RT ML-estimated energy gap of Bi₈Se₅Te₇: 0.23 electronvolts